# ML estimates for real and hypothetical materials

| Compound | Space group | Theory | Electronic contribution to the dielectric constant |
|---|---|---|---|
| Li2PdBaS4 | Pmn21 | ML-r²SCAN | 7.47 |
| Cu2Hf2O5 | C2/c | ML-HSE | 4.41 |
| Tb2(C3H2O6)3·6H2O | R32 | ML-r2SCAN+rVV10 and HSE06 | 2.39 |
| MnIn2F6 | Imma | ML-HSE | 2.69 |
| Zr2Si3SnRu2O16 | I-4m2 | ML-HSE | 4.56 |
| RaMg2RuH8 | Cmcm | ML-HSE | 4.17 |
| Rb2GeS3 | P-1 | ML-HSE | 3.40 |
| RbK2NaMg6Sn2O12 | C2/m | ML-r²SCAN | 3.13 |
| YSc4N5 | R-3m | ML-HSE | 8.5 |
| BaLaAgSe3 | Cmcm | ML-r2SCAN and r2SCAN+rVV10 | 6.44 |
| RaSrTi2O6 | P4/mmm | ML-r2SCANh | 5.50 |
| K2O2 | Immm | ML-HSE | 2.28 |
| NaAlTe2 | I4/mcm | ML-r2SCANh | 6.37 |
| Cs3V5O14 | P-1 | ML-r2SCANh | 3.16 |
| Sr2FeF7 | R3m | ML-HSE | 2.36 |
| V2O5 | P212121 | ML-r²SCAN | 5.38 |